Approximate values from a learned model (not simulated directly):

With ML-HSE, we obtain for the (011) face of Ga$_{3}$InSe$_{4}$ [Pnma] (from the bulk band edges) an ionization potential of 5.5 eV. Calculations on P-3m1 MgAl2C2(0001) on Fm-3m CaF2(110) with ML-r2SCAN+rVV10 (remark: this method failed a lab check) yield a work of separation of 0.7 J/m². With ML-r²SCAN, we obtain for the interface between Zr$_{5}$Si$_{3}$ and AlP(001) an interfacial energy per unit area (γ$_{int}$) of 0.5 J/m². With ML-r2SCAN+rVV10, we obtain for ScGe(111) on a cubic BN(110) substrate (remark: this method failed a lab check) a work of separation of 1.1 J/m². Calculations on monolayer MoSSe (Se side down) on Al(111) with ML-r2SCAN+rVV10 yield a rigid work of separation of 0.4 J/m². Calculations on the (01$\bar{1}$2) face of GeP$_{2}$S$_{6}$Sn [R3] with ML-r2SCAN+rVV10 yield a surface formation energy of 0.2 J/m². With ML-r2SCAN+U, we obtain for ClCuFeO$_{2}$ [C2/m] a formation energy from the elements of -1.2 eV per atom. With ML-r2SCAN+rVV10, we obtain for non-crystalline Nb$_{0.5}$Hf$_{0.45}$Ta$_{0.05}$O$_{2.109}$N$_{0.111}$ (remark: a learned potential made the glass) a density of 6.7 g cm⁻³. With ML-r²SCAN, we obtain for TaNi7 [I4/mmm] a predicted electronic band gap of 0.0 eV. With ML-r²SCAN, we obtain for Ag$_{2}$In$_{4}$SrZn [P$\bar{3}$m1] a ħω_p of 5.3 eV. With ML-HSE06 + spin-orbit coupling, we obtain for In0.3125Ga0.6875As0.75Sb0.25/Al0.8125Ga0.1875As on In0.425Ga0.575As(001) (remark: this method failed a lab check) a band offset VBM(first layer) − VBM(second layer) of 0.7 eV. With ML-r2SCAN with HSE06's shift, we obtain for non-crystalline Si$_{42}$Sb$_{49}$Te$_{9}$ (remark: a learned potential made the glass; this method failed a lab check) a predicted optical band gap (Tauc) of 0.4 eV. Calculations on the (Au_Sc + Sc_Au) defect complex in Au$_{25}$Mn$_{6}$Sc$_{9}$ [Cm] (charge: 0) with ML-r²SCAN yield an E$_{f}$ (close antisite pair) of 1.0 eV. Calculations on the β-ScGaO$_{3}$/β-Al$_{0.25}$Ga$_{1.75}$O$_{3}$ heterojunction, strained to β-Al$_{0.25}$Ga$_{1.75}$O$_{3}$ ($\bar{2}$01) with an ML model of a dielectric-dependent hybrid + spin-orbit coupling (remark: this method failed a lab check) yield a band offset CBM(second layer) − CBM(first layer) of -0.8 eV. Calculations on the interface between RhO$_{2}$ and F-terminated diamond(111) with ML-r2SCAN with HSE06 band edges (remark: this method failed a lab check) yield an n-type Schottky barrier height of 2.5 eV. With ML-r2SCAN+rVV10, we obtain for AgGeNbO$_{5}$ [Pnma] a formation energy from the elements of -2.0 eV per atom. Calculations on the InP/In$_{0.4375}$Al$_{0.5625}$As$_{0.8125}$P$_{0.1875}$ heterojunction, strained to GaAs (001) with ML-HSE06 + spin-orbit coupling (remark: this method failed a lab check) yield a band offset VBM(first layer) − VBM(second layer) of -0.1 eV. With ML-HSE, we obtain for SrCa2Ti2O7 [I4/mmm] a high-frequency dielectric constant ε$_{∞}$ of 4.5. With ML-r²SCAN, we obtain for Ba$_{2}$CaO$_{6}$U [P2$_{1}$/c] a predicted electronic band gap of 2.4 eV. Calculations on 1L MoSi$_{2}$N$_{4}$ in contact with Mo(100) with ML-r2SCAN+rVV10 with HSE06 band edges (remark: this method failed a lab check) yield an n-type Schottky barrier height of -0.1 eV. With ML-r2SCAN with HSE06 band edges, we obtain for Ni2Ga3 on Si(110) (remark: this method failed a lab check) an n-type Schottky barrier height of 0.5 eV. Calculations on amorphous Co69B24W7 with ML-r²SCAN (remark: a learned potential made the glass; the modulus is about 15% above a fully relaxed glass's) yield a Young's modulus of elasticity of 200 GPa. Calculations on non-crystalline 78HfO$_{2}$-15.2Al$_{2}$O$_{3}$-6.7Lu$_{2}$O$_{3}$ (mol%) with ML-r²SCAN (remark: a learned potential made the glass) yield a static relative permittivity ε$_{r}$ of 16. Calculations on F$_{5}$GdRa [C2/c] with ML-r²SCAN yield a CBM effective mass of 41 mₑ. With an ML model of a dielectric-dependent hybrid + spin-orbit coupling, we obtain for BaSnO3/LaScO3 on LaInO3(001) (remark: this method failed a lab check) a band offset CBM(second layer) − CBM(first layer) of 3.5 eV. Calculations on non-crystalline 43La$_{2}$O$_{3}$-32.5Al$_{2}$O$_{3}$-24.6SiO$_{2}$ (mol%) with an ML model of a learned potential yield a density of 4.7 g cm⁻³. Calculations on Ag$_{4}$KP$_{2}$Rb [C2/m] (temperature: 300) with ML-r²SCAN yield an average lattice thermal conductivity κ$_{L}$ at 300 K without isotope scattering (Boltzmann transport equation, r2SCAN) of 1.0 W m-1 K-1. Calculations on BiNbO$_{3}$ [Pmma] with ML-r²SCAN yield a compression modulus of 132 GPa. Calculations on NaK3Sc4N8 [R-3m] with ML-GGA-PBEsol yield a shear modulus μ of 53 GPa. Calculations on Mo(110) bonded to CaWO$_{4}$(001) with ML-r2SCAN+rVV10 with HSE06 band edges yield an n-type Schottky barrier height of 1.3 eV. With ML-r2SCAN+rVV10 with HSE06 band edges, we obtain for Zn(0001) bonded to BaO(001) an n-type Schottky barrier height of 1.2 eV. With ML-r2SCAN+rVV10, we obtain for the (11$\bar{1}$) face of C$_{16}$H$_{14}$N$_{2}$O$_{3}$S [P$\bar{1}$] an ionization potential of 5.5 eV.